Output of a DFT surrogate for possibly hypothetical materials

At the ML-r2SCAN meta-GGA level, BiGe2 [P-1] shows a predicted energy band gap of 0.00 eV.